Machine-learning estimates for real and hypothetical materials

According to ML-r2SCAN, Li3GeTaSi3O12 (space group Ia-3) has a r2SCAN-calculated ε_inf of 3.36.
At the ML-PBEsol+U level, Cs3SrCaZnF9 (space group No. 2) shows an optical dielectric constant of 2.39.
At the ML-r2SCAN level, Gd2Y2Ta12SeO35 (space group No. 2) shows an optical dielectric constant of 5.01.
At the ML-HSE06 level, Hg(BH4)2 (space group P42nm) shows an optical dielectric constant of 3.02.
According to ML-r2SCAN, BiMo2SbO8 (space group C2) has a r2SCAN-calculated ε_inf of 5.80.
According to ML-r2SCAN0, Mg4SnO6 (space group Ibam) has an optical dielectric constant of 2.89.
At the ML-r2SCAN level, Ba2SrB2S6 (space group C2/m) shows a r2SCAN-calculated ε_inf of 4.39.
At the ML-r2SCAN level, Bi3InSn2Te8 (space group No. 12) shows a r2SCAN-calculated ε_inf of 23.0.
At the ML-r2SCAN level, CdGa2Se4 (space group No. 227) shows a r2SCAN-calculated ε_inf of 9.0.
According to ML-HSE06, C22H40N4 (space group No. 2) has an optical dielectric constant of 2.54.
At the ML-HSE06 level, Zn3Si2O7 (space group P21) shows an optical dielectric constant of 2.80.
At the ML-HSE06 level, C26H32F2S2 (space group No. 2) shows an optical dielectric constant of 2.83.